According to ML-r²SCAN with HSE06 band edges, GaN(10-10) with a ScCo overlayer (remark: this method failed a lab check) has an electron barrier of 0.64 eV.
At the ML-hybrid DFT (HSE06) level, a Na_Sr center in SrAl4O7 (space group P63/m, #176) (remark: further charges may be stable) shows a transition level above valence band (0/-1) of 0.59 eV.
According to ML-r²SCAN with hybrid band edges, a-ZnO0.61N0.26/4H-SiC (remark: a learned potential made the glass; this method failed a lab check) has an electron barrier of -1.80 eV.
At the ML-r²SCAN+rVV10 level, a neutral Se vacancy in Cs3GeSe3 (space group C2/c) (Se-rich) shows a formation energy of 2.06 eV.
According to ML-r²SCAN, quasi-harmonic to first order, MgV2O4 (space group I41/amd, #141) has a mean linear thermal expansion at 300 K by r2SCAN of 5.1 10⁻⁶/K.
At the ML-DFT (r2SCAN) level, Ba6Nb5Fe4I21Br14 (space group C2, #5) shows an electron effective mass of 10.1 m_e.
According to ML-DFT (r2SCAN), PtThCd4 (space group P6/mmm, #191) has a resistivity at 300 K of 25.6 μΩ cm.
According to ML-DFT (r2SCAN), Li8Si3PoAs6 (space group Immm) has a static dielectric constant of 13.0.
At the ML-DFT (r2SCAN) level, melt-quenched amorphous tin-germanium-selenium (33 at.% Sn, 25 at.% Ge and 42 at.% Se) (remark: a learned potential made the glass) shows a static dielectric constant of 32.0.
According to ML-DFT (r2SCAN), Ca2Au2Bi (space group C2/c, #15) has a plasma frequency of 3.06 eV.
At the ML-r²SCAN+rVV10 level, melt-quenched amorphous silicon-antimony-selenium (10 at.% Si, 17 at.% Sb and 73 at.% Se) (remark: a learned potential made the glass) shows a formation energy of -0.17 eV/atom.
At the ML-hybrid DFT (HSE06) level, a N_S center in CsGeTaS5 (space group P-1, #2) (remark: further charges may be stable) shows a transition level above valence band (0/-1) of 0.63 eV.
According to ML-r²SCAN+D4, the (0001) ScSbTe3 surface (space group R-3m, #166) has an ionization potential of 5.36 eV.
According to ML-r²SCAN+U+rVV10, Rb6CoBr8 (space group R-3m) has a hole mass of 9.4 m_e.
At the ML-r²SCAN+rVV10 level, Ge20H24CdCl2N8 (space group P21, #4) shows a hole mass of 2.97 m_e.
At the ML-r²SCAN+rVV10 level, SmYO3 (space group P2, #3) (remark: 4f levels left out) shows an estimated band gap of 4.64 eV.
At the ML-r²SCAN+U level, CaBeO2 (space group Cmcm, #63) shows a bulk modulus of 132 GPa.
At the ML-DFT (r2SCAN) level, a neutral Fe vacancy in Fe2Rh6B (space group Fm-3m) (Fe-rich) shows a formation energy of 2.11 eV.
According to ML-DFT (r2SCAN), Cs3SbO4 (space group Pnma, #62) has a formation energy of -1.73 eV/atom.
According to ML-r²SCAN+rVV10, amorphous B50Si50 oxynitride with 31% N (remark: a learned potential made the glass) has a Young's modulus of 75 GPa.
At the ML-r²SCAN+rVV10 with HSE06 band edges level, P63mc BeO(10-10) on P63/mmc WSe2(0001) shows a valence offset (film less substrate) of -3.39 eV.
According to ML-r²SCAN+rVV10, the (10-1) Na3HgAu surface (space group P21/m, #11) has a work function of 2.62 eV.
At the ML-DFT (r2SCAN) level, Zr2NbAl2 (space group P4/mbm) shows an estimated band gap of 0.00 eV.
According to ML-r²SCAN+rVV10 with HSE06 band edges, a hexagonal BN(0001)/tetragonal ScPO4(100) stack has a valence offset (film less substrate) of 2.49 eV.
At the ML-r²SCAN with hybrid band edges level, a-Sc0.9C0.1O1.55/Ge7Sn (remark: a learned potential made the glass; this method failed a lab check) shows an electron barrier of 3.13 eV.
At the ML-r²SCAN+rVV10 level, ordered Si0.6Ge0.4NiTe2 (space group P3m1, #156) shows an estimated band gap of 0.00 eV.
According to ML-DFT (r2SCAN), the (100) Ca2ZrO4 surface (space group C2/m, #12) has an ionization potential of 4.86 eV.
According to ML-r²SCAN+rVV10, cubic TiW(100) [bcc (100)] grown on B1 KF(100), fit 2 (remark: this method failed a lab check) has a work of separation of 0.54 J/m².
According to ML-r²SCAN+rVV10, P42/mnm SnO2(100) on P-62m SrAs(10-10) (remark: this method failed a lab check) has a work of separation of 1.72 J/m².
According to ML-DFT (r2SCAN), the (123) Sr4Ca7MoPN6 surface (space group I41/a, #88) has a work function of 2.58 eV.
According to ML-DFT (r2SCAN), melt-quenched amorphous Lu-Ta-Nb-O (cation ratio Lu:Ta:Nb = 50:33:17) (remark: a learned potential made the glass) has a static dielectric constant of 17.5.
According to ML-DFT (r2SCAN), RuAl14 (space group P42/mnm, #136) has a shear modulus of 47.8 GPa.